According to ML-HSE06, orthorhombic AgInTeS (space group No. 24) has an electronic contribution to the dielectric constant of 7.3.
At the ML-r2SCAN+rVV10 level, monolayer h-BN contacted by TiN(100) shows an unrelaxed W_sep of 0.4 J/m2.
According to ML-r2SCAN+U, the (011) surface of MgAu2F8 (space group P21/c) (from the bulk band edges) has an E_vac − E_VBM of 9.9 eV.
According to ML-r2SCAN, the (10-10) surface plane of trigonal Ti6Al2S (space group No. 164) has a work function Φ of 4.0 eV.
According to ML-r2SCAN, Bi3Lu on amorphous ZrO2 (remark: a learned potential made the glass; this method failed a lab check) has a metal gate effective work function of 3.8 eV.
At the ML-r2SCAN+rVV10 with HSE06 band edges level, a film of cubic Si(100) on cubic SrF2(111) shows a hole barrier from Si into SrF2 of 5.9 eV.
At the ML-GW (G0W0@HSE06) level, monoclinic ordered Rb0.5Li1.5S (space group No. 12) shows a predicted electronic band gap of 5.6 eV.
According to ML-r2SCAN+rVV10, InTeSeO4 (space group P4/nmm) has a predicted electronic band gap of 0.4 eV.
At the ML-r2SCAN+rVV10 level, the (130) surface plane of orthorhombic Gd4SbS2 (space group No. 63) shows a surface energy per unit area of 0.9 J/m2.
According to ML-r2SCAN with HSE06's shift, amorphous Nb49Zr28Zn16P7 oxide (remark: a learned potential made the glass; this method failed a lab check) has a predicted E_g (Tauc) of 4.3 eV.
At the ML-r2SCANh level, orthorhombic Ba2MgBe2C2N6 (space group No. 21) shows an electronic contribution to the dielectric constant of 3.9.
According to ML-HSE06, Cl on S's site in Ba2TiS4 (space group P21/m) (remark: further charges may be stable) has a (+1/0) thermodynamic transition level above the valence band edge of 2.4 eV.
According to ML-r2SCAN+rVV10, amorphous Ge34As22Se44 (remark: a learned potential made the glass) has a formation energy of -0.1 eV/atom.
At the ML-r2SCAN+rVV10 level, the (001) surface plane of orthorhombic PtV4 (space group No. 18) shows a surface energy per unit area of 3.0 J/m2.
According to ML-r2SCAN+rVV10, ZnCr2MnSe6 (space group Cm) has a predicted electronic band gap of 0.0 eV.
At the ML-r2SCAN level, tetragonal Cu5BaP (space group No. 123) shows a room-temperature resistivity of 22 μΩ-cm.
At the ML-r2SCAN level, the dilute limit of Ru doping in beta-W shows an E_sol relative to the pure solute element of 0.1 eV.
At the ML-r2SCAN level, AgCa3Ga4S8 (space group P1) shows an electronic dielectric permittivity ε_el (r2SCAN meta-GGA) of 5.8.
According to ML-r2SCAN, La3Tl/HfO2 (remark: a learned potential made the glass) has a rigid work of separation of 3.0 J/m2.
According to ML-r2SCAN, orthorhombic LaOBr (space group No. 61) has an electronic dielectric permittivity ε_el (r2SCAN meta-GGA) of 4.2.
According to ML-r2SCAN, CsLa3O5 (space group Pnma) has a predicted electronic band gap of 3.9 eV.
According to ML-HSE06, Ra2SnF8 (space group C2/m) has an electronic contribution to the dielectric constant of 2.2.
At the ML-r2SCAN with hybrid band edges level, the Nb0.7Ti0.3O2.35/GaN interface (remark: a learned potential made the glass; this method failed a lab check) shows a ΔE_c (Nb0.7Ti0.3O2.35 relative to GaN) of 0.7 eV.
At the ML-r2SCAN+rVV10 with HSE06 band edges level, monolayer h-BN contacted by PdBi2 (remark: this method failed a lab check) shows an electron Schottky barrier of 2.5 eV.